Approximate values: calculated results with some random noise added.

With the approximate r2SCAN functional, the grain boundary segregation energy for the lowest-energy site for H solute in Mo at 600 K works out to about -0.93 eV.
Using approximate r2SCAN, we find that the formation energy of a vacancy for V(Cu)-mediated Ge(Cu) diffusion in copper (Cu) is 1.31 eV.
Our approximate r2SCAN+rVV10 estimate of the ideal work of separation for I-42d MgSiAs2(101) on Pnma BiCuS2(001) is 0.80 J m-2.
For Sn on Ge's site next to interstitial H in zinc-blende SiGe (F-43m, an ordered alloy) (remark: Sn_Ge(0) can rearrange into a lower defect), approximate HSE06 gives the binding energy of the complex (neutral pair from neutral constituents, energy cost of separating the pair) as 0.16 eV.
Approximate r2SCAN predicts the E_rel (substitutional, Ge atomic layer 2, main interface site = 0) for the GaAs/Ge(110) heterojunction with N replacing an interfacial Ge atom (1.46×10¹⁴ per cm²) to be about 0.3 eV.
The energy barrier for three-dimensional migration that approximate r2SCAN assigns to V(Ta)-mediated Sn(Ta) diffusion in bcc elemental tantalum is about 0.84 eV.
The value we adopt for the approximate HSE06 bulk-to-interface segregation energy ΔE_seg (Si0.5Ge0.5 bulk reference) of Li_i at the Si0.5Ge0.5/Si(001) heterointerface (1.69×10¹⁴ per cm²) (remark: the alloy is an ordered stand-in) is 0.0 eV.
If you need the electron barrier from the first layer into the second layer for an In0.8125Ga0.1875Sb/In0.625Ga0.375Sb heterostructure, coherently strained to (001)-oriented InSb (remark: a layer has next to no gap), approximate HSE06+SOC gives about 0.13 eV.
Approximate r2SCAN (Ansatz, unrelaxed, k points: 3) puts the energy change on segregation from the bulk for the P dopant occupying Si site 19 in the amorphous Ti0.50Si0.50 contact film on Si (wide sample 5, neighboring atoms: 7 Ti and 2 Si) at -1.0 eV.
Next is V(Si)-mediated Te(Si) diffusion in elemental silicon (Si) (charge state 0, unpaired electrons: 2) (remark: If the spin changes on the way, to 0 unpaired electrons, the barrier in r2SCAN could be as low as 1.95 eV; If the spin changes on the way, to 0 unpaired electrons, the barrier in HSE06 could be as low as 1.97 eV), where approximate HSE06 puts the highest saddle-point energy for solute jumps at 0.55 eV.
The short answer is that the approximate r2SCAN bulk-to-interface segregation energy ΔE_seg (Si0.5Ge0.5 bulk reference) for Zn_Ge or Zn_Si at the Si0.5Ge0.5/Si(110) interface (0.6×10¹⁴ per cm²) (remark: the alloy is an ordered stand-in) is about 0.05 eV.
When an In0.25Al0.375Ga0.375As/InP heterostructure, coherently strained to (001)-oriented InP is treated with approximate HSE06+SOC, the electron barrier from the first layer into the second layer is -0.15 eV.
Approximate HSE06+SOC predicts the hole barrier from the first layer into the second layer for a GaSb/CdS0.4375Te0.5625 heterostructure, coherently strained to (110)-oriented GaSb to be about 0.9 eV.
Q: What is the approximate r2SCAN transition level ε(7+/5+) measured from the VBM for F on O's site next to S on O's site in monoclinic HfO2 (P21/c) (remark: F_O–S_O(+7) is lower with its parts further apart; F_O–S_O(+7) may not be converged; F_O–S_O(+5) may not be converged; a level of F_O–S_O may be missing)? A: about 0.03 eV.
The value we adopt for the approximate r2SCAN lowest energy found relative to the nearest-neighbour configuration for defects 4.91 Å apart in charge state 0 of the Sn-Zn pair (Sn(In)–Zn(Ga)) in indium gallium zinc oxide (InGaZnO4) (P2/m, an ordered alloy) is about -0.12 eV.
The table lists the approximate HSE06 metastable transition level ε(5+/4+) measured down from the CBM for the Mg-N pair (Mg(Hf)–N(O)) in ferroelectric orthorhombic hafnium(IV) oxide (remark: the host may rearrange around Mg_Hf–N_O(+5); Mg_Hf–N_O(+5) may not be converged) as about 5.1 eV.
In the case of V(Ti)-mediated Zn(Ti) diffusion in hcp titanium, the upper limit on E_mig for 3D diffusion from approximate r2SCAN is about 1.0 eV.
